Properties predicted by machine learning for known or invented materials.

Task: estimate the ML-r²SCAN result for Sr4IrTi (space group P4/mmm, No. 123).
Answer: imaginary dielectric function ε_2 (interband only) at 3 eV 5.60

Q: What does ML-r²SCAN give for Ca3Si4 (space group Immm)?
A: The imaginary dielectric function ε_2 (interband only) at 3 eV is 12.3.

Q: What does ML-r²SCAN give for SrPt2Te2 (space group P4/nmm, No. 129)?
A: The imaginary dielectric function ε_2 (interband only) at 3 eV is 8.4.

Q: What does ML-r²SCAN give for Sc10Ti5Ga18Fe3 (space group P312, No. 149)?
A: The imaginary dielectric function ε_2 (interband only) at 3 eV is 15.6.

Q: What does ML-r²SCAN give for tetragonal Sr3Ru2O7?
A: The imaginary dielectric function ε_2 (interband only) at 3 eV is 2.15.

Task: estimate the ML-r²SCAN result for Sn2HfBa (space group P4/mmm).
Answer: imaginary dielectric function ε_2 (interband only) at 3 eV 12.9

Q: What does ML-r²SCAN give for Sr2LaBi2 (space group Fdd2, No. 43)?
A: The imaginary dielectric function ε_2 (interband only) at 3 eV is 11.0.

Q: What does ML-r²SCAN give for Ti3FeSn2Pt18 (space group P-1, No. 2)?
A: The imaginary dielectric function ε_2 (interband only) at 3 eV is 22.3.

Task: estimate the ML-r²SCAN result for Sr10Si4O3 (space group I4/mmm, No. 139).
Answer: imaginary dielectric function ε_2 (interband only) at 3 eV 8.8

Q: What does ML-r²SCAN give for Pd16SnSi15 (space group Cm, No. 8)?
A: The imaginary dielectric function ε_2 (interband only) at 3 eV is 14.6.

Task: estimate the ML-r2SCAN+rVV10 result for Zn2SrAg3Bi4 (space group P-4m2).
Answer: imaginary dielectric function ε_2 (interband only) at 3 eV 16.8

Task: estimate the ML-r²SCAN result for LuGa12 (space group I4/mmm).
Answer: imaginary dielectric function ε_2 (interband only) at 3 eV 11.4

Task: estimate the ML-r²SCAN result for TaZnPdPt (space group I-4m2, No. 119).
Answer: imaginary dielectric function ε_2 (interband only) at 3 eV 16.5

Task: estimate the ML-r²SCAN result for SrCa2Pd8Pt (space group R-3m, No. 166).
Answer: imaginary dielectric function ε_2 (interband only) at 3 eV 9.5

Task: estimate the ML-r²SCAN result for LiCoBi4 (space group I4/mcm).
Answer: imaginary dielectric function ε_2 (interband only) at 3 eV 18.0

Q: What does ML-r²SCAN give for Ti2Ru5GaB2 (space group P4/mbm, No. 127)?
A: The imaginary dielectric function ε_2 (interband only) at 3 eV is 24.4.